Surrogate-model predictions for possibly hypothetical materials

Calculations on NbPd2Se3 (2L) with ML-r2SCAN+rVV10 (remark: this method failed a lab check) yield a work of separation W_sep of 0.38 J/m2.

Calculations on Bi3Se4 (2L) with ML-r2SCAN+rVV10 (remark: this method failed a lab check) yield a work of separation W_sep of 0.31 J/m2.

Calculations on Pd2TlTe3 (2L) with ML-r2SCAN+rVV10 (remark: this method failed a lab check) yield a work of separation W_sep of 0.59 J/m2.

With ML-r2SCAN+rVV10, we obtain for CrAsS4 (2L) (remark: this method failed a lab check) a work of separation W_sep of 0.26 J/m2.

Calculations on bilayer MoCu2S4 with ML-r2SCAN+rVV10 (remark: this method failed a lab check) yield a work of separation W_sep of 0.28 J/m2.

Calculations on Hf3I2 (2L) with ML-r2SCAN+rVV10 (remark: this method failed a lab check) yield a work of separation W_sep of 0.36 J/m2.

With ML-r2SCAN+rVV10, we obtain for CrSnTe (2L) (remark: this method failed a lab check) a work of separation W_sep of 0.41 J/m2.

With ML-r2SCAN+rVV10, we obtain for bilayer RhAsS3 (remark: this method failed a lab check) a work of separation W_sep of 0.34 J/m2.

Calculations on FeTe3 (2L) with ML-r2SCAN+rVV10 (remark: this method failed a lab check) yield a work of separation W_sep of 0.41 J/m2.

Calculations on As2SSe2 (2L) with ML-r2SCAN+rVV10 (remark: this method failed a lab check) yield a work of separation W_sep of 0.31 J/m2.

Calculations on CrAgTe3 (2L) with ML-r2SCAN+rVV10 (remark: this method failed a lab check) yield a work of separation W_sep of 0.42 J/m2.

With ML-r2SCAN+rVV10, we obtain for GeI2 (2L) (remark: this method failed a lab check) a work of separation W_sep of 0.20 J/m2.

With ML-r2SCAN+rVV10, we obtain for NaVGeO3F(OH) (2L) (remark: this method failed a lab check) a work of separation W_sep of 0.63 J/m2.

With ML-r2SCAN+rVV10, we obtain for AlTe (2L) (remark: this method failed a lab check) a work of separation W_sep of 0.21 J/m2.

Calculations on NbNi2Te3 (2L) with ML-r2SCAN+rVV10 (remark: this method failed a lab check) yield a work of separation W_sep of 0.36 J/m2.

With ML-r2SCAN+rVV10, we obtain for bilayer Nb2PtS6 (remark: this method failed a lab check) a work of separation W_sep of 0.35 J/m2.